Rough figures, taken from calculations and perturbed at random

| Compound | Symmetry | System | Theory | Remark | Result |
|---|---|---|---|---|---|
| zinc-blende GaP | - | Zn occupying one Ga site paired with the Mg-on-Ga substitution at nearest-neighbour distance | approximate HSE06 | - | binding energy (positive if they attract) (Mg_Ga(-1) + Zn_Ga(-1) + h⁺ → Mg_Ga–Zn_Ga(-1)) 0.3 eV |
| YOF | R-3m | -2 state of vacancy-assisted Sn on Y sites (with V_Y), rhombohedral | approximate r2SCAN | - | migration barrier (within the (0 0 1) plane) 3.76 eV |
| bixbyite Y2O3 | - | complex of zirconium in place of one yttrium atom and an extra, interstitial hydrogen atom | approximate HSE06 | - | binding energy in the neutral charge state 3.54 eV |
| cubic diamond (C) | - | complex of oxygen on the carbon site and sulfur replacing a carbon atom | approximate HSE06 | O_C–S_C(-1) has rearranged away from the named sites | binding energy for O_C(-1) + S_C(0) → O_C–S_C(-1) 6.14 eV |
| zinc-blende InP | F-43m | one P atom in place of a host In atom next to the Cd-on-In substitution | approximate HSE06 | - | stabilization energy of the pair in Cd_In(-1) + P_In(0) → Cd_In–P_In(-1) 0.06 eV |
| α-Al2O3 | - | Ga on Al's site next to a vacancy of Al | approximate HSE06 | Ga_Al–v_Al can rearrange into a lower defect | energy of the -2/-3 transition below the conduction band bottom 6.09 eV |
| TiO2 | P42/mnm | +1 state of the Br interstitial, rutile | approximate r2SCAN | - | hopping barrier for long-range diffusion (in all three dimensions) 1.01 eV |
| La2O3 | - | Cu on interstitial sites in the +2 charge state, hexagonal, unpaired electrons: 1 | approximate r2SCAN | The lowest form's or the saddle's largest moves, in the smaller cell and then in HSE06, add up to over 0.8 Å, so HSE06's value is less sure | diffusion barrier (within the (0 0 1) plane) 0.9 eV |
| monoclinic ZrO2 | - | substitutional Ca on the Zr site immediately neighbouring one Y atom in place of a host Zr atom | approximate HSE06 | the host may rearrange around Ca_Zr–Y_Zr(0); the host may rearrange around Ca_Zr–Y_Zr(-1) | 0/-1 ionization level above the VBM 0.64 eV |
| orthorhombic Si2N2O | - | Si vacancy as a nearest neighbour of a vacancy left by a missing O atom | approximate HSE06 | v_Si can rearrange into a lower defect | energy released by the reaction v_O(0) + v_Si(0) → v_O–v_Si(0) 3.39 eV |
| silicon | - | first-neighbour pair formed by substitutional B on the Si site and the Si monovacancy | approximate HSE06 | - | equilibrium binding energy at the valence band's top 0.74 eV |
| LaAlO3 | R-3c | Li migration by the interstitial mechanism, rhombohedral, charge +1 | approximate r2SCAN | - | diffusion barrier (in all three dimensions) 0.5 eV |